Values estimated by a neural network for known or invented materials (not first-principles results)

Formula  Space group  Functional  Mean electron effective mass [m_e]
Na3HfWO5  C2/m  ML-r2SCAN+U  0.75
tetragonal Fr$_{2}$NpF$_{8}$  I4/mmm  ML-r²SCAN  27.4
trigonal HgGa$_{2}$S$_{2}$  P3m1  ML-r2SCAN+rVV10  0.266
triclinic BaLiMg$_{3}$Bi$_{3}$Sb$_{10}$  P$\bar{1}$  ML-r2SCAN+rVV10  0.28
cubic NaCoC$_{4}$O$_{4}$  P$\bar{4}$3m  ML-r²SCAN  5.0
monoclinic Cs$_{3}$Mn$_{2}$Cl$_{7}$  P2$_{1}$/c  ML-r2SCAN+U+rVV10  2.73
cubic In$_{3}$Al$_{5}$O$_{12}$  Ia$\bar{3}$d  ML-r2SCAN, without spin-orbit coupling, over all directions  0.33
rhombohedral CdAl$_{4}$P$_{4}$S  R3m  ML-HSE06 with spin-orbit coupling where it matters, over all directions  0.45
monoclinic Sr$_{2}$SiAg$_{4}$GeS$_{8}$  P2$_{1}$  ML-r2SCAN+rVV10  0.30
monoclinic LiBe$_{4}$Cu$_{2}$PO$_{9}$  C2/c  ML-r2SCAN+U  18.1
tetragonal Mn$_{4}$CoTe$_{3}$H$_{2}$Br$_{2}$Cl  I4mm  ML-r2SCAN+rVV10  2.60
monoclinic Ca$_{2}$MnTeO$_{6}$  C2/c  ML-r2SCAN+U  0.52